Approximate values from a learned model for possibly hypothetical materials (not first-principles results)

According to ML-HSE06 with spin–orbit coupling, the Ga$_{0.875}$In$_{0.125}$Sb/In$_{0.125}$Al$_{0.625}$Ga$_{0.25}$Sb interface, coherently strained to (001)-oriented InP (remark: this method failed a lab check) has a conduction band lineup (In$_{0.125}$Al$_{0.625}$Ga$_{0.25}$Sb measured from In$_{0.125}$Ga$_{0.875}$Sb) of 0.07 eV.

At the ML-HSE06 with spin–orbit coupling level, the ZnTe/Ge$_{0.71875}$Si$_{0.28125}$ interface, coherently strained to (001)-oriented InP (remark: this method failed a lab check) shows a conduction band lineup (Si$_{0.28125}$Ge$_{0.71875}$ measured from ZnTe) of -1.04 eV.